Within ML-r2SCAN+rVV10, amorphous Si80Ba13Al7 oxide (remark: a learned potential made the glass) is found to have an E of 60 GPa.

a-Si–B–La–O (20.5 at.% Si, 13.3 at.% B, 2.2 at.% La and 64.1 at.% O) was studied in ML-r2SCAN+rVV10 (remark: a learned potential made the glass), where its E equals 46.6 GPa.

Within ML-r2SCAN+rVV10, a-Si–Li–O (26 at.% Si, 14.6 at.% Li and 59.3 at.% O) (remark: a learned potential made the glass) is found to have an E of 67 GPa.

Within ML-r2SCAN+rVV10, a-GaInTeS (atomic ratio Ga:In:Te:S = 28:9:53:10) (remark: a learned potential made the glass) is found to have an E of 28.5 GPa.

Within ML-r2SCAN+rVV10, a-C:H (89 at.% C and 11 at.% H, density 2.771 g/cm³) (remark: a learned potential made the glass) is found to have an E of 536 GPa.

a-Si–Zr–O–N (35.8 at.% Si, 5.8 at.% Zr, 8.8 at.% O and 49.6 at.% N) was studied in ML-r2SCAN+rVV10 (remark: a learned potential made the glass), where its E equals 210 GPa.

Within ML-r2SCAN+rVV10, a-TiTeS (atomic ratio Ti:Te:S = 16:52:32) (remark: a learned potential made the glass) is found to have an E of 23.5 GPa.

Within ML-r2SCAN+rVV10, amorphous Ti45Nb30Fe25 oxide (remark: a learned potential made the glass) is found to have an E of 98 GPa.

a-Y–Al–O–N (31.7 at.% Y, 12.9 at.% Al, 32.1 at.% O and 23.2 at.% N) was studied in ML-r2SCAN+rVV10 (remark: a learned potential made the glass), where its E equals 118 GPa.

a-Zn–La–O (30.9 at.% Zn, 15.2 at.% La and 53.8 at.% O) was studied in ML-r2SCAN+rVV10 (remark: a learned potential made the glass), where its E equals 79 GPa.

amorphous ZrNiHfFe alloy (atomic ratio Zr:Ni:Hf:Fe = 49:25:14:12) was studied in ML-DFT-r2SCAN (remark: a learned potential made the glass; the modulus is about 15% above a fully relaxed glass's), where its E equals 75 GPa.

Within ML-r2SCAN+rVV10, amorphous Ta44Y33Al23 oxide (remark: a learned potential made the glass) is found to have an E of 110 GPa.

Within ML-r2SCAN+rVV10, a-AsSbTe (atomic ratio As:Sb:Te = 6:15:79) (remark: a learned potential made the glass) is found to have an E of 20.2 GPa.

Within ML-r2SCAN+rVV10, a-Ti–Al–Ta–O (22.54 at.% Ti, 11.97 at.% Al, 0.7 at.% Ta and 64.79 at.% O) (remark: a learned potential made the glass) is found to have an E of 137 GPa.

Within ML-r2SCAN+rVV10, amorphous La68Ta32 oxide (remark: a learned potential made the glass) is found to have an E of 84 GPa.

Within ML-r2SCAN+rVV10, a-Ge–Pb–O (25.4 at.% Ge, 11.9 at.% Pb and 62.7 at.% O) (remark: a learned potential made the glass) is found to have an E of 41.6 GPa.

Within ML-r2SCAN+rVV10, amorphous Sb21Te36In43 (remark: a learned potential made the glass) is found to have an E of 32.2 GPa.

Within ML-r2SCAN+rVV10, amorphous Ir66In34 oxide (remark: a learned potential made the glass) is found to have an E of 93 GPa.

amorphous Sn55Cu37Ga8 oxide was studied in ML-r2SCAN+rVV10 (remark: a learned potential made the glass), where its E equals 115 GPa.

a-Mg–La–Si–O (20.4 at.% Mg, 19.5 at.% La, 3.5 at.% Si and 56.6 at.% O) was studied in ML-r2SCAN+rVV10 (remark: a learned potential made the glass), where its E equals 93 GPa.

Within ML-r2SCAN+rVV10, amorphous Co65Mg31O4 at 2.482 g/cm³ (remark: a learned potential made the glass) is found to have an E of 126 GPa.

Within ML-r2SCAN+rVV10, amorphous Y71Si24Ca5 oxynitride with 20% N (remark: a learned potential made the glass) is found to have an E of 107 GPa.

Within ML-r2SCAN+rVV10, a-GeTeSe (atomic ratio Ge:Te:Se = 50:13:37) (remark: a learned potential made the glass) is found to have an E of 29.9 GPa.

Within ML-r2SCAN+rVV10, amorphous Ta60Ti31Y9 oxide (remark: a learned potential made the glass) is found to have an E of 99 GPa.